Approximate values: calculated results with some random noise added.

The approximate r²SCAN upper bound on the migration barrier (within the (0 1 0) plane) for diffusion of O-site F via O vacancies in polar orthorhombic hafnium oxide (triply positive) (remark: The guest and the vacancy have formal charges of one sign, so they may repel, and be kept together only by the definition) is 1.20 eV.
The upper bound on the migration barrier (in all three dimensions) that approximate r²SCAN assigns to Mg hopping between interstitial positions in ZnO (zinc oxide) (doubly positive) is 1.00 eV.
When diffusion of Zr-site Si via Zr vacancies in monoclinic zirconia (net charge -4) is treated with approximate r²SCAN, the upper bound on the migration barrier (in all three dimensions) is 4.95 eV.
According to approximate r²SCAN, the upper bound on the migration barrier (in all three dimensions) for Ca hopping between interstitial positions in GaN (gallium nitride) (doubly positive) equals 2.16 eV.
The entry for diffusion of Ni-site Mg via Ni vacancies in orthorhombic nickel monosilicide (remark: 2 of the search's elastic bands or relaxations gave no result, which could hide a lower path) records the approximate r²SCAN upper bound on the migration barrier (in all three dimensions) as 3.12 eV.
Note that the approximate r²SCAN upper bound on the migration barrier (in all three dimensions) for W hopping between interstitial positions in tetragonal tin monoxide (doubly positive, unpaired electrons: 2) (remark: The search reached its limit of time before it had tried every likely hop, so a lower path is likelier than usual; r2SCAN's barrier changed by +0.36 eV from the smaller supercell to the larger, so it may not be converged in the cell's size; If the spin changes on the way, to 0 unpaired electrons, the barrier in r2SCAN could be as low as 2.15 eV; If the spin changes on the way, to 0 unpaired electrons, the barrier in HSE06 could be as low as 2.08 eV) is about 2.31 eV.
Within approximate r²SCAN, the upper bound on the migration barrier (in all three dimensions) for P migration by the interstitial mechanism in YF3 (Pnma, orthorhombic, charge -1) comes to about 1.0 eV.
Approximate r²SCAN | Sb hopping between interstitial positions in zircon-type hafnium silicate (singly negative) | upper bound on the migration barrier (in all three dimensions) | about 1.3 eV
Modelling Ar hopping between interstitial positions in α-quartz silica (net charge 0) with approximate r²SCAN, one finds that the upper bound on the migration barrier (in all three dimensions) is about 0.64 eV.
Density functional theory with approximate r²SCAN puts the upper bound on the migration barrier (in all three dimensions) for Br migration by the interstitial mechanism in La2O3 (P-3m1, hexagonal, charge +1) at about 3.2 eV.
For Br migration by the interstitial mechanism in Al2O3 (C2/m, θ-phase, charge -1) (remark: In r2SCAN a form with the displaced host atom further from the guest, or the host further rearranged, lies up to 0.5 eV below the lowest compact form), the approximate r²SCAN upper bound on the migration barrier (within the (2 0 -1) plane) is about 3.20 eV.
Using approximate r²SCAN, we find that the upper bound on the migration barrier (within the (1 0 0) plane) for diffusion of Al-site Y via Al vacancies in θ-alumina (triply negative) is about 2.83 eV.
Estimated upper bound on the migration barrier (in all three dimensions) for Mn hopping between interstitial positions in hexagonal lanthanum oxide (triply positive, unpaired electrons: 4) (remark: The lowest form's or the saddle's largest moves, in the smaller cell and then in HSE06, add up to over 0.8 Å, so HSE06's value is less sure) (approximate r²SCAN): about 2.74 eV.
If you need the upper bound on the migration barrier (in all three dimensions) for W hopping between interstitial positions in zircon-type ZrSiO$_4$ (net charge +6), approximate r²SCAN gives about 2.0 eV.
Note on As hopping between interstitial positions in ordered ferroelectric Hf$_{0.5}$Zr$_{0.5}$O$_2$ (singly negative): upper bound on the migration barrier (in all three dimensions) with approximate r²SCAN is about 2.28 eV.
For Pd migration by the interstitial mechanism in SiO2 (P3221, α-quartz, charge +1, unpaired electrons: 1), approximate r²SCAN gives the upper bound on the migration barrier (in all three dimensions) as 1.29 eV.
